These calculated values have been blurred a little, so none is exact.

The table lists the approximate DFT (r2SCAN) formation energy ΔEf per vacancy for diffusion of the Au_Ir-V_Ir complex in fcc iridium (Fm-3m) as 1.9 eV.
If approximate HSE06 with spin–orbit coupling is used for the junction between In0.8125Al0.1875P0.4375Sb0.5625 and GaSb, (001) orientation, at the in-plane lattice constant of GaSb, the resulting conduction band offset Ec(GaSb) − Ec(In0.8125Al0.1875P0.4375Sb0.5625) is 0.3 eV.
For the binding energy between a solute atom and a vacancy (positive if favourable) for diffusion of the Au_Rh-V_Rh complex in fcc rhodium (Fm-3m), the approximate DFT (r2SCAN) value is 0.2 eV.
Q: What is the approximate DFT (r2SCAN) site energy when replacing gallium in the interior of In0.25Ga0.75As, with the main interface site taken as zero for the Sn-on-Ga or Sn-on-In substitutional defect at the interface of In0.25Ga0.75As on (001) GaAs (1.56×10¹⁴ per cm²)? A: about -0.1 eV.
System: Sn_Ge at the a-Ti0.33(Si,Ge)0.67/Si0.5Ge0.5 interface (layer 1, site 3, neighbors: 1 Ti + 2 Ge + 1 Si, sample 2); functional: approximate HSE06 (VASP, unrelaxed); segregation energy with respect to a bulk site: about -0.5 eV.
Q: What is the approximate r²SCAN+rVV10 with HSE06 band edges conduction band offset Ec(InS) − Ec(Sr2Ge) for Pnnm InS(100) on Pnma Sr2Ge(001)? A: about -0.95 eV.
Approximate DFT (r2SCAN) | As_i diffusion in zinc blende cadmium telluride (F-43m, q=-1) | barrier to long-range migration in three dimensions | 0.30 eV
For a C_O-Sn_Ga pair in monoclinic gallium oxide, the metastable (+3/+2) thermodynamic transition level above the valence band edge expected from approximate DFT (r2SCAN) is 1.20 eV.
Estimated (-4/-6) thermodynamic transition level above the valence band edge for a Ge_La-V_La pair in hexagonal lanthanum oxide (remark: the host may rearrange around Ge_La–v_La(-4); Ge_La–v_La(-4) may not be converged; some electrons of Ge_La–v_La(-6) may be the host's own; Ge_La–v_La(-6) may not be converged; Ge_La–v_La can rearrange into a lower defect; the host may rearrange around Ge_La–v_La(-6)) (approximate hybrid DFT (HSE06)): about 5.31 eV.
Our approximate DFT (r2SCAN) estimate of the relative energy of the most stable configuration found at 4.22 Å separation (q = +2, closest pair set to zero) for a F_O-Zr_Y pair in bixbyite yttrium oxide is about -0.28 eV.
For a substitutional S impurity (Ge or Si site) at the Si0.75Ge0.25-on-Si(001) interface (1.69×10¹⁴ per cm²) (remark: the alloy is an ordered stand-in), the dopant energy on the Si lattice site in the second Si atomic layer from the interface, relative to the primary interface site expected from approximate DFT (r2SCAN) is 0.01 eV.
